Neural-network predictions for known or invented materials (not first-principles results):

ML-DFT (r2SCAN) run on Y2AuGe (P2_1/m, No. 11) finished: ε_2^inter(0.5 eV) = 30.1
ML-DFT (r2SCAN) run on CaCoPtSi2 (C2/m, No. 12) finished: ε_2^inter(0.5 eV) = 44.2
ML-DFT (r2SCAN) run on La2IrAu3Ga4 (P-4m2, No. 115) finished: ε_2^inter(0.5 eV) = 68
ML-DFT (r2SCAN) run on Sc2Pd9Zn (P4/mmm, No. 123) finished: ε_2^inter(0.5 eV) = 62
ML-DFT (r2SCAN) run on Ta5Nb4B (P4/mmm, No. 123) finished: ε_2^inter(0.5 eV) = 105
ML-DFT (r2SCAN) run on La2Tc (Pnma, No. 62) finished: ε_2^inter(0.5 eV) = 68
ML-DFT (r2SCAN) run on La2BeFeN (P4/mmm, No. 123) finished: ε_2^inter(0.5 eV) = 46
ML-r²SCAN+rVV10 run on AuSn3Ge (C2/m, No. 12) finished: ε_2^inter(0.5 eV) = 96
ML-DFT (r2SCAN) run on RhCo5Zn2 (I4/mmm, No. 139) finished: ε_2^inter(0.5 eV) = 73
ML-DFT (r2SCAN) run on Sr3Rh2Si3 (Cmcm, No. 63) finished: ε_2^inter(0.5 eV) = 47
ML-DFT (r2SCAN) run on Pd2Ta9Te6 (P-62m) finished: ε_2^inter(0.5 eV) = 33.2
ML-DFT (r2SCAN) run on Tb3Al2In5Ge (P4/mnc, No. 128) finished: ε_2^inter(0.5 eV) = 84
ML-DFT (r2SCAN) run on ordered Mg0.5Zn1.5Rh (C2/c, No. 15) finished: ε_2^inter(0.5 eV) = 54
ML-DFT (r2SCAN) run on Mg2MnAl (P4/mmm) finished: ε_2^inter(0.5 eV) = 54
ML-DFT (r2SCAN) run on Fe2CuNi3Au4 (F-43m, No. 216) finished: ε_2^inter(0.5 eV) = 53
ML-DFT (r2SCAN) run on Sr2La2PdPt (P4/mmm, No. 123) finished: ε_2^inter(0.5 eV) = 48